Q: What does ML-DFT-HSE06 give for CaF6Pu [#166]?
A: The electronic permittivity is 2.21.

Task: estimate the ML-DFT-HSE06 result for the LiNb3O8 (10-1) surface [#14] (from the bulk band edges).
Answer: ionization energy 9.46 eV

Task: estimate the ML-r2SCAN+U+rVV10 result for I2Ni [#166] (remark: without LO-TO splitting).
Answer: highest zone-center phonon 190 cm⁻¹

Q: What does ML-r2SCAN+rVV10 give for anticotunnite Cs2S (300 K)?
A: The isotopically pure lattice thermal conductivity is 0.50 W/(m K).

Q: What does ML-DFT-HSE06 give for BeCsI4In [#11]?
A: The predicted band gap is 3.64 eV.

Task: estimate the ML-DFT-r2SCAN result for HfLi4S4 [#62].
Answer: electronic permittivity 3.79

Q: What does ML-DFT-r2SCAN give for the La2S5Sc4Si (021) surface [#65]?
A: The work function is 2.66 eV.

Task: estimate the ML-r2SCAN+rVV10 result for 1L HfSe2 on a HfSiS electrode.
Answer: unrelaxed work of separation 0.27 J/m²

Q: What does ML-r2SCAN+rVV10 with HSE06 band edges give for Ba on Sr's site in SrPdS2 [Cmcm] (in the growth that favours it most) (remark: further charges may be stable)?
A: The formation energy with Fermi level in mid gap is 0.21 eV.

Task: estimate the ML-DFT-r2SCAN result for the largely disordered Sc3Pt/Al2O3 interface (remark: a learned potential made the glass).
Answer: unrelaxed work of separation 4.30 J/m²

Q: What does ML-r2SCANh give for S4SrZn3 [#5]?
A: The static dielectric constant is 11.5.

Q: What does ML-r2SCAN with hybrid band edges give for Hf0.9In0.1O1.95 in contact with GaAs (remark: a learned potential made the glass; this method failed a lab check)?
A: The electron barrier is 1.63 eV.

Task: estimate the ML-DFT-r2SCAN result for a film of Na on AlSb (001).
Answer: interface energy -1.02 J/m²

Task: estimate the ML model of a dielectric-dependent hybrid+SOC result for a PbHfxTi1−xO3 (x = 0.25)/KxNa1−xNbO3 (x = 0.5) heterostructure, pseudomorphic on LaGaO3(001) (remark: this method failed a lab check).
Answer: hole barrier from the first layer into the second 1.12 eV

Task: estimate the ML-DFT-HSE06 result for ordered MgTe0.8Se0.2 [#156].
Answer: electronic permittivity 4.80

Task: estimate the ML-DFT-r2SCAN result for the (201) surface of Fe3ScO6 [Ia-3] (from the bulk band edges).
Answer: ionization energy 6.18 eV

Task: estimate the ML-r2SCAN+rVV10 with HSE06 band edges result for monolayer GaTe on VTe2 (remark: this method failed a lab check).
Answer: electron barrier 1.21 eV

Q: What does ML-HSEsol give for GaSbS3 [Cmc21]?
A: The static dielectric constant is 21.9.

Q: What does ML-r2SCAN+rVV10 give for Ru at infinite dilution in As [#166]?
A: The heat of solution from its element is 0.83 eV.

Task: estimate the ML-r2SCAN+rVV10 result for amorphous zinc indium gallium tin oxide (In/(Zn+In+Ga+Sn) = 0.17, Ga/(Zn+In+Ga+Sn) = 0.12, Sn/(Zn+In+Ga+Sn) = 0.08) (remark: a learned potential made the glass).
Answer: formation energy -1.67 eV/atom

Task: estimate the ML-DFT-r2SCAN result for the CrFe3Rh4 (100) surface [#123].
Answer: work function 4.22 eV

Task: estimate the ML-DFT-r2SCAN result for H8N4RbY [#1].
Answer: electron effective mass 0.50 electron masses

Q: What does ML-r2SCAN+rVV10 with HSE06 band edges give for LaOS (201) (Cmce)/AlInAs2 (100) (P-4m2) [zincblende (110)]?
A: The valence offset (film less substrate) is -0.42 eV.

Task: estimate the ML-r2SCAN+rVV10 result for the RbCTeO3F3 homobilayer (remark: this method failed a lab check).
Answer: work of separation 0.239 J/m²